Q: What does ML-r2SCAN+U shifted to the HSE06 gap give for NiSc2SnO6 (R3)?
A: The predicted energy difference ΔE (absorption onset minus band gap) is 0.24 eV.

Task: estimate the ML-r2SCAN shifted to the HSE06 gap result for Ti2V2O9 (Pbcn).
Answer: predicted energy difference ΔE (absorption onset minus band gap) 0.21 eV

Task: estimate the ML-r2SCAN shifted to the HSE06 gap with spin–orbit coupling result for CdBi2Te4 (I-4).
Answer: predicted energy difference ΔE (absorption onset minus band gap) 0.12 eV

Task: estimate the ML-r2SCAN shifted to the HSE06 gap result for Ga3AsO7 (C2221).
Answer: predicted energy difference ΔE (absorption onset minus band gap) 0.55 eV

Task: estimate the ML-r2SCAN+U shifted to the HSE06 gap result for Tl2VO(As2O7) (Pnma).
Answer: predicted energy difference ΔE (absorption onset minus band gap) 0.32 eV

Task: estimate the ML-r2SCAN shifted to the HSE06 gap result for Li5Gd7Np7Fe3O36 (P1).
Answer: predicted energy difference ΔE (absorption onset minus band gap) 0.12 eV

Q: What does ML-r2SCAN+rVV10 shifted to the HSE06 gap give for LiGeAsS3 (P3m1)?
A: The predicted energy difference ΔE (absorption onset minus band gap) is 0.26 eV.

Task: estimate the ML-r2SCAN shifted to the HSE06 gap result for SrNiOS (Pca21).
Answer: predicted energy difference ΔE (absorption onset minus band gap) 0.21 eV

Q: What does ML-r2SCAN shifted to the HSE06 gap give for BaCuO2 (P3_121)?
A: The predicted energy difference ΔE (absorption onset minus band gap) is 0.07 eV.

Q: What does ML-r2SCAN+rVV10 shifted to the HSE06 gap give for Tl2CdSnBr6 (R3)?
A: The predicted energy difference ΔE (absorption onset minus band gap) is 0.48 eV.

Q: What does ML-r2SCAN+rVV10 shifted to the HSE06 gap give for KLiThTeSe2 (Cmcm)?
A: The predicted energy difference ΔE (absorption onset minus band gap) is 0.40 eV.

Task: estimate the ML-r2SCAN shifted to the HSE06 gap with spin–orbit coupling result for LiBiSnTe3 (P2_1/m).
Answer: predicted energy difference ΔE (absorption onset minus band gap) 0.12 eV

Task: estimate the ML-r2SCAN+U+rVV10 shifted to the HSE06 gap result for CsMo2H5BrCl8 (Cmcm).
Answer: predicted energy difference ΔE (absorption onset minus band gap) 0.19 eV

Task: estimate the ML-r2SCAN shifted to the HSE06 gap result for Ra6Y2Ga4O15 (C2).
Answer: predicted energy difference ΔE (absorption onset minus band gap) 0.11 eV

Task: estimate the ML-r2SCAN+rVV10 shifted to the HSE06 gap result for C4HCl2NO2 (P21/c).
Answer: predicted energy difference ΔE (absorption onset minus band gap) 0.08 eV

Task: estimate the ML-r2SCAN+rVV10 shifted to the HSE06 gap result for Li4H6C6N4OF2 (P-1).
Answer: predicted energy difference ΔE (absorption onset minus band gap) 0.12 eV